| compound | space group | case | theory | remark | result |
|---|---|---|---|---|---|
| IrSb3(110) with a Ru5Si3(110) overlayer | - | - | ML-r²SCAN+rVV10 with HSE06 band edges | this method failed a lab check | Schottky barrier to the conduction band 0.71 eV |
| 1L-PbI2 supported on Pd(111) | - | - | ML-r²SCAN+rVV10 | - | energy per unit area to separate the interface into unrelaxed slabs 1.11 J m-2 |
| non-crystalline Pb–Si–Sb–S (52 at.% Pb, 11 at.% Si, 7 at.% Sb and 30 at.% S) | - | - | ML-r²SCAN+rVV10 | a learned potential made the glass | gravimetric density 6.56 g/cm3 |
| PmScSiO5 | Pbca | - | ML-r²SCAN | - | isotope-pure κ_ph at T = 300 K, averaged over directions (BTE, r2SCAN) 3.5 W m-1 K-1 |
| non-crystalline Ge–As–Se (36 at.% Ge, 22 at.% As and 42 at.% Se) | - | - | an ML model of a learned potential | - | specific mass 4.56 g/cm3 |
| Cs3Mo2O8(101) slab | P1 | - | ML-RPBE | - | RPBE adsorption energy of S 0.37 eV |
| 1L-MoTe2 supported on Re(0001) | - | - | ML-r²SCAN+rVV10 with HSE06 band edges | this method failed a lab check | Schottky barrier to the conduction band 0.60 eV |
| Nb10Fe6Co4C15 | P212121 | (102) surface | ML-r²SCAN | - | surface energy σ 2.09 J m-2 |